Formula  Space group  Theory  Unscreened plasma energy of free electrons [eV]
ordered Hf0.5Zr2.5B2  P4/m  ML-r²SCAN  3.65
Al3CoSi2Ni9Rh  F-43m  ML-r²SCAN  3.51
CaGe5  Imma  ML-r²SCAN  5.90
LiZr2Zn6Ga6Sn3  P3m1  ML-r²SCAN  4.18
Y4Ir7Si6  Im-3m  ML-r²SCAN  2.63
Sc4Ta6Al5Ga3  P4/mmm  ML-r²SCAN  2.66
Ti8WSn2  Immm  ML-r²SCAN  1.95
HfNiSn  P-6m2  ML-r²SCAN  2.58
Sc8RuPd2  C2/m  ML-r²SCAN  1.90
FeCoCuAl  F-43m  ML-r²SCAN  6.48
TaTi4VW4  C2  ML-r²SCAN  3.69
Sr6CuGa  Amm2  ML-r²SCAN  2.12
La2Ni4AgAl3  P-4m2  ML-r²SCAN  4.12
ScMgHfAg  C2/m  ML-r²SCAN  3.19
Al2V2Bi3  I4/mmm  ML-r²SCAN+rVV10  3.47
La8Au3Te4Se  R-3m  ML-r²SCAN+rVV10  1.98